README: all listed values are machine-learned estimates of what the stated method would give and should not be cited as calculations or measurements. Some random noise has been added.

Next is a single Mo interstitial at an interface site in the Ti2AlN (MAX phase)/Si(001) stack (remark: an idealized interface), where surrogate r²SCAN puts the segregation energy (negative when the best interface site is more stable than a site inside the semiconductor) at about -2.47 eV.
At the surrogate r²SCAN level, the dopant segregation energy (positive if the dopant prefers the semiconductor interior to every interface site) for the Hf5Si3/Si(111) heterointerface hosting the O interstitial (remark: an idealized interface) is -0.8 eV.
Method: surrogate r²SCAN; property: relaxed work of adhesion; structure: Pd(001) bonded to Li3PO4(010) (lithiophosphate type) with C at an areal density of 13.7 nm^-2 in between (remark: not checked against measurements); value: about 0.1 J/m².
Here the interface segregation energy (lowest-energy interface site minus semiconductor bulk site) for the Ta_i defect at the boundary between SiGe3(001) and a film of Y0.9Hf0.1O1.55 (remark: an idealized interface; a learned potential made the glass) is given by surrogate r²SCAN as -3.8 eV.
Property: binding energy of the complex for neutral pair from neutral constituents (isolated defects minus complex); system: the complex formed by the sulfur interstitial and silicon substituting for oxygen in ordered Hf0.5Zr0.5O2 (Pc, alloy in an ordered configuration); surrogate HSE value: 3.4 eV.
The binding energy Eb (energy released on pairing) for neutral defects that surrogate HSE assigns to a Te–Li defect pair (Te_Ge–Li_Ge) in diamond-cubic germanium is 2.5 eV.
At the surrogate r²SCAN level, the interfacial segregation energy (energy at the preferred interface site, taking the semiconductor interior as zero) for the Mo/Si(111) interface with one H atom in an interstitial position (remark: an idealized interface) is about -1.7 eV.
With the surrogate r²SCAN functional, the relaxed work of separation for Sn(100) on YB6(111) (calcium hexaboride type) with N at 0.25 monolayer coverage where the two meet (remark: not checked against measurements) works out to 0.36 J/m².
Checked the surrogate HSE binding energy (positive if they attract) (between neutral defects) for an interstitial Mo atom paired with an interstitial Fe atom in anatase titanium dioxide and got 0.15 eV.
Q: What is the surrogate r2SCAN+rVV10 work of separation after relaxation for In(101) on Ni2Si(210) (Co2Si type) with a sheet density of 2.4e14 P atoms per cm² where the two meet (remark: this method has passed no lab check, and failed one on pairs that react)? A: 1.68 J/m².
According to surrogate r²SCAN, the energy of segregation (dopant at the optimal interface site minus dopant in the semiconductor) for substitutional Mg on the Si site at the buried interface of WN (WC type)-covered Si(110) (remark: an idealized interface) equals about -3.8 eV.
